# Approximate values from a learned model for materials that may not exist

[ML-r2SCAN+U] O4 Si1 Sr2 (space group I4/mmm, tetragonal): zero-point energy (ZPE) = 67.9 meV/atom
[ML-r2SCAN shifted to the HSE06 gap] Br4 Eu1 H14 Sr8 (space group P-1, triclinic): birefringence Δn at 589 nm = 0.034